These calculated values have been blurred a little, so none is exact.

The n-type SBH for ScZn on Si(111) (remark: this method failed its lab check), according to approximate r2SCAN with HSE06 band edges, is 0.47 eV.
The approximate r2SCAN+rVV10 value of the work of separation for rhombohedral SmSI(0001) with a hexagonal MoSe$_{2}$(0001) overlayer is about 0.51 J/m^2.
The predicted pairing energy for Hf$_\text{In}^{+1}$ + O$_\text{i}^{0}$ → (Hf$_\text{In}$–O$_\text{i}$)$^{+1}$ (energy cost of separating the pair) for Hf on In's site next to interstitial O in InGaZnO4 (P2/m, an ordered alloy), using approximate DFT-HSE06, is about 0.24 eV.
As for an O-site vacancy adjacent to a H interstitial in rock-salt MgO (remark: the atom fills the vacancy; at or just beyond a band edge in HSE06), the (+1/-1) charge transition level below the CBM with approximate PBE0 comes out at 0.43 eV.
The segregation energy ΔE$_{seg}$ vs. bulk that approximate r2SCAN (VASP, unrelaxed) assigns to the Al-doped a-Ti$_{0.50}$(Si,Ge)0.50/Si$_{0.5}$Ge$_{0.5}$ interface (sample 17, dopant on Si site 3 of the film, next to 3 Ti, 1 Ge and 2 Si) is about -0.56 eV.
The entry for a substitutional B impurity adjacent to a C interstitial in c-Si records the approximate DFT-HSE06 pairing energy for neutral pair from neutral constituents (energy cost of separating the pair) as about 1.9 eV.
Result for an interstitial Na atom at the GaP-on-Si(001) interface (1.69 x 10^14 cm^-2), approximate DFT-r2SCAN level, interstitial energy in the silicon interior with respect to the main interface site: -0.1 eV.
Applied to substitutional B on the C site adjacent to substitutional B on the C site in 4H-SiC, approximate DFT-HSE06 gives the pairing energy for B$_\text{C}^{-1}$ + B$_\text{C}^{0}$ → (B$_\text{C}$–B$_\text{C}$)$^{-1}$ (energy cost of separating the pair) as 0.4 eV.
We report the approximate r2SCAN+rVV10 with HSE06 band edges n-type SBH for Pb(001) bonded to La$_{2}$O$_{3}$(0001) (A-type sesquioxide type) as about 2.57 eV.
In the approximate LDA (VASP, on a learned potential's structure, grain ang: 16, mesh ang: 48, relaxed ang: 10) description of the Rh Σ3(111) GB with interstitial S at site 1, the segregation energy per defect is -0.50 eV.
